Surrogate-model predictions

Q: What does ML-estimated r2SCAN+rVV10 give for rhombohedral Sb(0001) on a cubic Cu3Au(100) substrate?
A: The work of separation per unit area is 1.47 J m⁻².

Q: What does ML-estimated r2SCAN+rVV10 give for tetragonal Ba2Nb5O9(001) on a tetragonal SnO(001) substrate (remark: this method failed a lab check: work of separation)?
A: The work of separation per unit area is 0.71 J m⁻².

Task: estimate the ML-estimated r2SCAN+rVV10 result for orthorhombic HfGe2(001) on an orthorhombic PdGe(011) substrate.
Answer: work of separation per unit area 1.82 J m⁻²

Task: estimate the ML-estimated r2SCAN+rVV10 result for cubic LaSn3(100) on a monoclinic TaSe3(10-2) substrate.
Answer: work of separation per unit area 1.34 J m⁻²

Q: What does ML-estimated r2SCAN+rVV10 give for hexagonal NiSb(10-10) on a cubic LaRu2(100) substrate?
A: The work of separation per unit area is 2.65 J m⁻².

Task: estimate the ML-estimated r2SCAN+rVV10 result for cubic Nb3Ge(100) on a cubic ErAs(100) substrate.
Answer: work of separation per unit area 2.15 J m⁻²

Q: What does ML-estimated r2SCAN+rVV10 give for monoclinic NbSb2(20-1) on a cubic InTe(110) substrate?
A: The work of separation per unit area is 0.81 J m⁻².

Q: What does ML-estimated r2SCAN+rVV10 give for cubic TiTc(111) on a tetragonal NdSF(001) substrate (remark: this method failed a lab check: work of separation)?
A: The work of separation per unit area is 2.14 J m⁻².

Q: What does ML-estimated r2SCAN+rVV10 give for I4/mmm TiH2(101) on Pm-3m HfRu(100)?
A: The work of separation per unit area is 3.56 J m⁻².

Task: estimate the ML-estimated r2SCAN+rVV10 result for Fm-3m Pb(111) on Pm-3m YZn(100).
Answer: work of separation per unit area 2.03 J m⁻²

Q: What does ML-estimated r2SCAN+rVV10 give for tetragonal Hf5Te4(100) on an orthorhombic GeSe(001) substrate (remark: this method failed a lab check: work of separation)?
A: The work of separation per unit area is 1.07 J m⁻².

Task: estimate the ML-estimated r2SCAN+rVV10 result for tetragonal MgGeP2(101) on an orthorhombic CsS(010) substrate.
Answer: work of separation per unit area 0.69 J m⁻²